Neural-network predictions for real and hypothetical materials (not calculations)

When 2L-Ta2AsTe2 is calculated with ML-r²SCAN+rVV10 (remark: this method failed a lab check), the work of separation is 0.380 J/m².
When 2L-Cu3Te2O6Br2 is calculated with ML-r²SCAN+rVV10 (remark: this method failed a lab check), the work of separation is 0.272 J/m².
We ran ML-r²SCAN+rVV10 on 2L-InTeCl (remark: this method failed a lab check) and found that its work of separation is 0.211 J/m².
We ran ML-r²SCAN+rVV10 on 2L-V2Se (remark: this method failed a lab check) and found that its work of separation is 0.489 J/m².
We ran ML-r²SCAN+rVV10 on bilayer NaC3NH4Te (remark: this method failed a lab check) and found that its work of separation is 0.251 J/m².
We ran ML-r²SCAN+rVV10 on 2L-IrAsO4 (remark: this method failed a lab check) and found that its work of separation is 0.429 J/m².
When 2L-LiPH2O2 is calculated with ML-r²SCAN+rVV10 (remark: this method failed a lab check), the work of separation is 0.153 J/m².
When 2L-CuF(OH) is calculated with ML-r²SCAN+rVV10 (remark: this method failed a lab check), the work of separation is 0.862 J/m².
We ran ML-r²SCAN+rVV10 on 2L-ZrTeS (remark: this method failed a lab check) and found that its work of separation is 0.283 J/m².
We ran ML-r²SCAN+rVV10 on bilayer SnSTe (remark: this method failed a lab check) and found that its work of separation is 0.278 J/m².
We ran ML-r²SCAN+rVV10 on 2L-MnSb2Se4 (remark: this method failed a lab check) and found that its work of separation is 0.307 J/m².
We ran ML-r²SCAN+rVV10 on 2L-SiAs (remark: this method failed a lab check) and found that its work of separation is 0.257 J/m².
We ran ML-r²SCAN+rVV10 on 2L-NbTe3 (remark: this method failed a lab check) and found that its work of separation is 0.409 J/m².
We ran ML-r²SCAN+rVV10 on 2L-AgC2Te2O6F6 (remark: this method failed a lab check) and found that its work of separation is 0.243 J/m².
We ran ML-r²SCAN+rVV10 on 2L-La2PBr2 (remark: this method failed a lab check) and found that its work of separation is 0.203 J/m².
We ran ML-r²SCAN+rVV10 on 2L-CrOBr (remark: this method failed a lab check) and found that its work of separation is 0.251 J/m².